* Fd-3m Ge(100) grown on Pna21 CdP2(110): ML-r2SCAN+rVV10 with HSE06 band edges valence offset (film less substrate) 1.03 eV
* I4/mmm Bi2O2Se(103) grown on R-3m GeSb2Te4(0001): ML-r2SCAN+rVV10 with HSE06 band edges valence offset (film less substrate) -0.74 eV
* C2/c Nb2O5(100) grown on I41/amd TiO2(101): ML-r2SCAN+rVV10 with HSE06 band edges valence offset (film less substrate) -0.04 eV
* Pnma BaI2(100) grown on R-3 BaSnF6(10-10): ML-r2SCAN+rVV10 with HSE06 band edges valence offset (film less substrate) 4.95 eV
* P2/c InNbO4(010) grown on I41/amd TiO2(101): ML-r2SCAN+rVV10 with HSE06 band edges valence offset (film less substrate) -0.02 eV
* Pm-3m KZnF3(100) grown on Fm-3m MgSe(100): ML-r2SCAN+rVV10 with HSE06 band edges valence offset (film less substrate) -3.90 eV
* Fm-3m RbF(100) on P42/mnm TiO2(110): ML-r2SCAN+rVV10 with HSE06 band edges valence offset (film less substrate) -0.78 eV
* P-3m1 SnSe2(0001) grown on I4/mmm Ba2ZnN2(001): ML-r2SCAN+rVV10 with HSE06 band edges valence offset (film less substrate) -0.81 eV
* Fd-3m La2Sn2O7(100) grown on Fd-3m ZnGa2O4(111): ML-r2SCAN+rVV10 with HSE06 band edges valence offset (film less substrate) 0.20 eV
* P-3m1 Cs2PtC2(10-10) grown on R-3c LaAlO3(01-12): ML-r2SCAN+rVV10 with HSE06 band edges valence offset (film less substrate) 2.32 eV
* Pm-3m LaAlO3(100) on Pnma Ca2Ge(001): ML-r2SCAN+rVV10 with HSE06 band edges valence offset (film less substrate) -4.53 eV
* Fd-3m ZnAl2S4(100) on Fm-3m GeTe(111): ML-r2SCAN+rVV10 with HSE06 band edges valence offset (film less substrate) -2.69 eV
* Pmc21 AlInN2(100) [wurtzite (11-20)] grown on Cc BiScO3(010): ML-r2SCAN+rVV10 with HSE06 band edges valence offset (film less substrate) 0.77 eV
* R-3m NaTmS2(10-14) grown on Pa-3 RuTe2(100): ML-r2SCAN+rVV10 with HSE06 band edges (remark: 4f levels left out) valence offset (film less substrate) -0.54 eV
* R-3m RbYS2(10-14) grown on P21/c Ba3As14(010): ML-r2SCAN+rVV10 with HSE06 band edges valence offset (film less substrate) -0.65 eV
* Fm-3m LiF(100) grown on Pnma Sr2Ge(010): ML-r2SCAN+rVV10 with HSE06 band edges valence offset (film less substrate) -7.25 eV